TaC/Ge(111) Schottky junction; ML-r2SCAN; interfacial energy: 1.30 J m⁻²
orthorhombic intermetallic Ni<sub>9</sub>Sn<sub>4</sub>Ru<sub>2</sub> (space group Pnma, orthorhombic), neutral Ni vacancy, Ni-rich growth conditions; ML-r2SCAN; formation enthalpy: 0.30 eV
GaSb<sub>0.625</sub>As<sub>0.375</sub>/Ga<sub>0.8125</sub>In<sub>0.1875</sub>As heterojunction on GaAs<sub>0.3125</sub>Sb<sub>0.6875</sub>(110); ML-HSE06+SOC (remark: this method failed a lab check); valence-band edge of GaAs<sub>0.375</sub>Sb<sub>0.625</sub> above that of In<sub>0.1875</sub>Ga<sub>0.8125</sub>As: 0.33 eV
tetragonal Co<sub>2</sub>Sc<sub>3</sub>SiCN (space group P4/mmm, tetragonal); ML-r2SCAN; shear modulus: 107 GPa